Wherever a method is named below, the value is a machine-learned estimate of what it would give, not a calculation or measurement. Some random noise has been added.

Using surrogate HSE06, we find that the binding energy for the Cr_i defect directly beside interstitial Ta in InGaAs2 (remark: all defects neutral) is 2.2 eV.
Method: surrogate HSE06; property: pair stabilization energy (energy saved by combining two neutral defects into a neutral complex); structure: Fe substituting for Si directly beside the Ca-on-Ge substitution in SiGe (F-43m); value: 1.81 eV.
Surrogate r2SCAN+rVV10 puts the interfacial work of separation for Ga2O3(010) (β-gallia structure) coated with Au(001), with 10.9 atoms/nm² of C at the boundary (remark: this method failed a lab check: a work of adhesion's change between two substrates) at 0.6 J/m².
The table lists the surrogate HSE06 defect-pair binding energy (all species neutral, positive for attraction) for monolayer MoSe2 in which the V_Se defect has captured an extra Co atom on the monolayer as about 2.5 eV.
The surrogate r2SCAN functional places the segregation energy (best interface site versus semiconductor bulk, negative values favour pile-up) for B on the Si sublattice at the SiGe(110) face beneath a layer of Zr2Si (remark: an idealized interface) at -0.9 eV.
Checked the surrogate r2SCAN relaxed work of separation for a layer of Cu(111) on a substrate of rutile-type TiO2(110) with C at a coverage of 1/4 ML sandwiched between them (remark: not checked against measurements) and got 1.03 J/m².
Our surrogate r2SCAN+rVV10 estimate of the work of separation for W(110)/SrO-ended SrTiO3(001) (cubic perovskite structure) with N at 3/4 monolayer coverage between film and substrate (remark: this method failed a lab check: a work of adhesion's change between two substrates) is about 1.75 J/m².
Surrogate r2SCAN+rVV10 | the interface between Ag(001) and delafossite-type PdCoO2(01-12) containing Ti impurities at 8.1e14 cm⁻² (remark: this method has passed no lab check, and failed one on pairs that react) | impurity-modified work of separation | about 0.64 J/m²
The surrogate r2SCAN functional places the relaxed adhesion energy (work per area to split the interface, minimized over which surface keeps the impurity) for a film of Cu3Au(111) on rock salt-type SrO(001) with 1.4e15 atoms/cm² of O at the interface (remark: not checked against measurements) at about 0.81 J/m².
If you need the binding energy (energy released when two neutral defects form a neutral pair) for a single Si atom replacing S in the first coordination shell of one P atom in place of a host Mo atom in monolayer MoS2, surrogate HSE06 gives 2.6 eV.
Surrogate r2SCAN | a single Ti interstitial at the buried interface of YB2-covered Ge(001) (remark: an idealized interface) | segregation energy (final minus initial energy as the dopant leaves the semiconductor interior for the best interface site) | -2.7 eV
Applied to HfO2(101) (tetragonal zirconia structure) covered first with an amount of O equivalent to 1/3 ML and then with In(101) (remark: not checked against measurements), surrogate r2SCAN gives the work of separation (relaxed, with the impurity staying on whichever surface gives the lower energy) as 1.23 J/m2.
We consider SiGe, ordered as zinc blende (the real alloy is random) containing Ta on the Ge sublattice and Ta at an interstitial site as nearest neighbours (remark: all defects neutral), for which the surrogate HSE06 defect-defect binding energy is 1.48 eV.
